Estimates from a network trained on simulations for possibly hypothetical materials

Ti3Zr/a-HfSiO4, with 7 interfacial O atoms per nm² by ML-r²SCAN (remark: a learned potential made the glass; this method failed a lab check) -> effective gate work function φm,eff 3.97 eV
IrSi3/a-Al2O3 by ML-r²SCAN (remark: a learned potential made the glass; this method failed a lab check) -> effective gate work function φm,eff 4.10 eV
Os3Co on amorphous HfO2 by ML-r²SCAN (remark: a learned potential made the glass; this method failed a lab check) -> effective gate work function φm,eff 4.42 eV
CaIn on amorphous Al2O3 by ML-r²SCAN (remark: a learned potential made the glass; this method failed a lab check) -> effective gate work function φm,eff 3.33 eV
Ba3Co/a-HfO2 by ML-r²SCAN (remark: a learned potential made the glass; this method failed a lab check) -> effective gate work function φm,eff 3.25 eV
Nb3Ti/a-HfO2 by ML-r²SCAN (remark: a learned potential made the glass; this method failed a lab check) -> effective gate work function φm,eff 3.69 eV
TiBi/a-HfSiO4 by ML-r²SCAN (remark: a learned potential made the glass; this method failed a lab check) -> effective gate work function φm,eff 4.26 eV
crystalline Ta3Ru/a-HfO2, with 4.5 interfacial O atoms per nm² by ML-r²SCAN (remark: a learned potential made the glass; this method failed a lab check) -> effective gate work function φm,eff 4.01 eV
Ta3Zr/a-ZrO2 by ML-r²SCAN (remark: a learned potential made the glass; this method failed a lab check) -> effective gate work function φm,eff 3.81 eV
crystalline CuTa on amorphous HfO2 by ML-r²SCAN (remark: a learned potential made the glass; this method failed a lab check) -> effective gate work function φm,eff 3.86 eV
crystalline AlV/a-Al2O3, with 4.5 interfacial O atoms per nm² by ML-r²SCAN (remark: a learned potential made the glass; this method failed a lab check) -> effective gate work function φm,eff 3.92 eV
ReBi/a-SiO2 by ML-r²SCAN (remark: a learned potential made the glass; this method failed a lab check) -> effective gate work function φm,eff 3.94 eV